Neural-network predictions for possibly hypothetical materials (not calculations).

[ML-r2SCAN with HSE06's shift] melt-quenched amorphous Si-Ca-B-Y-O-N (cation ratio Si:Ca:B:Y = 50:27:14:9, N/(N+O) = 0.48) (remark: a learned potential made the glass; this method failed a lab check): estimated optical gap E_opt from Tauc extrapolation = 4.8 eV
[ML-r2SCAN+rVV10] Cu(001) on top of TiN(110) (remark: this method failed a lab check): separation work = 2.8 J/m2